Machine-learning estimates, not calculations

Formula  Method  Remark  Work of separation [J/m²]
Pb(111) deposited on CoB(001)  ML-r²SCAN+rVV10  -  2.4
CaGeN2(001) deposited on Si3Ge(110) [diamond structure (100)]  ML-r²SCAN+rVV10  -  2.6
ZrTe(10-10) deposited on Gd3NbO7(010)  ML-r²SCAN+rVV10  this method failed a lab check: work of separation  0.83
MgTa2O6(100) deposited on rhombohedral GeTe(11-20)  ML-r²SCAN+rVV10  -  0.31
TaB2(10-11) deposited on RuO2(110)  ML-r²SCAN+rVV10  -  2.51
ThRh3(110) deposited on tetragonal BaTiO3(100)  ML-r²SCAN+rVV10  this method failed a lab check: work of separation  2.47
PaN(100) deposited on PdCoO2(01-15)  ML-r²SCAN+rVV10  -  4.1
Cu2SnTe3(101) deposited on α-W(111)  ML-r²SCAN+rVV10  -  3.03